| crystal | symmetry | case | functional | remark | (0/+1) CTL above the VBM [eV] |
|---|---|---|---|---|---|
| Al2 Hg1 Se13 Y6 | Iba2 | native Se interstitial | ML-DD-RSH-CAM | further charges may be stable | 0.72 |